Task: estimate the ML-r²SCAN result for amorphous SiO2/HfO2 with an oxide layer of 75% Al and 25% La (remark: a learned potential made the glass; this method failed a lab check; the HfO2 is largely crystalline).
Answer: Vth change -0.16 V